Machine-learning estimates, not calculations

P4/mmm TiAl(001) on I4/mcm Ta2Si(211) | surrogate r2SCAN+rVV10 | work of separation: 4.71 J/m^2
Ta$_{2}$B(001) [I4/mcm]/ZrO$_{2}$(001) [P4$_{2}$/nmc] interface | surrogate r2SCAN+rVV10 (remark: this method failed a lab check: work of separation) | work of separation: 2.34 J/m^2
Fm-3m ZrN(100) on I4/mcm Fe2B(211) | surrogate r2SCAN+rVV10 | work of separation: 2.84 J/m^2
WN(10$\bar{1}$0) [P$\bar{6}$m2]/NbPd$_{3}$(112) [I4/mmm] interface | surrogate r2SCAN+rVV10 | work of separation: 2.3 J/m^2
HfW$_{2}$(110) [Fd$\bar{3}$m]/In$_{4}$Te$_{3}$(010) [Pnnm] interface | surrogate r2SCAN+rVV10 (remark: this method failed a lab check: work of separation) | work of separation: 2.12 J/m^2
YB$_{2}$(10$\bar{1}$1) [P6/mmm]/As(0001) [R$\bar{3}$m] interface | surrogate r2SCAN+rVV10 | work of separation: 1.41 J/m^2
Sr(001) on LaAlO3(10−14) (rhombohedral perovskite structure) | surrogate r2SCAN+rVV10 (remark: this method failed a lab check: a work of adhesion's change between two substrates) | work of separation: 0.99 J/m^2
Fd-3m LiGa(111) on P63/mmc C(0001) | surrogate r2SCAN+rVV10 | work of separation: 0.47 J/m^2
Pmmn RuB2(001) on Fm-3m Ir(111) | surrogate r2SCAN+rVV10 | work of separation: 3.78 J/m^2
YbHg(111) [Pm$\bar{3}$m]/PrB$_{6}$(111) [Pm$\bar{3}$m] interface | surrogate r2SCAN+rVV10 | work of separation: 1.6 J/m^2
Rb$_{2}$HgO$_{2}$(110) [I4/mmm]/AuBr(001) [P4$_{2}$/ncm] interface | surrogate r2SCAN+rVV10 | work of separation: 0.23 J/m^2
In(110) [I4/mmm]/Tm$_{2}$O$_{2}$S(01$\bar{1}$1) [P$\bar{3}$m1] interface | surrogate r2SCAN+rVV10 (remark: this method failed a lab check: work of separation) | work of separation: 0.77 J/m^2